Approximate values from a learned model:

ML-DFT-r2SCAN gives BiMgO6Te [P-31c, #163] a formation energy per atom of -1.51 eV atom⁻¹. ML-DFT-r2SCAN predicts that a (010)-oriented surface of IrNiO4 [Cmmm, #65] (from the bulk band edges) has an ionisation energy of 6.90 eV. ML-DFT-r2SCAN predicts that Ba3Y/a-Al2O3 (remark: a learned potential made the glass; this method failed a lab check) has a WF_eff of 3.27 eV. ML-DFT-r2SCAN predicts that Nb2Rb2Se7 [Immm, #71] has a hole effective mass of 1.48 m0. ML-DFT-HSE06 gives a (100)-oriented surface of AsIn5P4 [P-4m2, #115] (from the bulk band edges) an ionisation energy of 5.44 eV. ML-DFT-r2SCAN predicts that Au4Ba3Mg4 [I-43m, #217] has a predicted band-gap energy of 0.00 eV. ML-DFT-r2SCAN predicts that Ca8RhAu2 [C2/m] has a plasma frequency ωp of 2.67 eV. ML-DFT-r2SCAN gives a (100)-oriented surface of Cu2O4W [C2/c, #15] a surface energy per unit area of 0.38 J/m2. ML-RPBE predicts that a (110)-oriented surface of O9Se2U [Pc, #7] has a RPBE adsorption energy of NH2 of 0.80 eV. ML-r²SCAN+rVV10 with HSE06 band edges gives a substitutional W impurity at the Mg site (W(Mg)) in Cd3MgS4 [P-43m, #215] (remark: further charges may be stable) a (+/0) charge transition level above the VBM of 2.31 eV. ML-HSE06 + SOC predicts that the AlGaAs (81.25% Al)/Ge heterojunction, pseudomorphic on GaAs(001) (remark: this method failed a lab check) has a valence band lineup (Al0.8125Ga0.1875As measured from Ge) of -1.11 eV. ML-r²SCAN+rVV10 gives anti-Ruddlesden-Popper Na4OI2(001) grown on hexagonal MoTe2(0001) (remark: this method failed a lab check) an ideal work of separation (W_sep) of 0.24 J/m2. ML-DFT-r2SCAN gives a neutral Be vacancy in ZnBe4Te5 [P42/mmc] (Be-rich) a formation enthalpy of 1.89 eV. ML-DFT-r2SCAN gives Ba3O9Y4 [P6322, #182] a formation energy per atom of -3.46 eV atom⁻¹. ML-DFT-r2SCAN gives Li4O9SrZn7 [P3m1, #156] (T/K = 300) a κL (isotopically pure) of 6.0 W/(m·K). ML-DFT-r2SCAN gives a neutral Cu vacancy (V(Cu)) in Cu2S3SeSnZn [Cm, #8] (under copper-rich conditions) a formation enthalpy of 0.51 eV.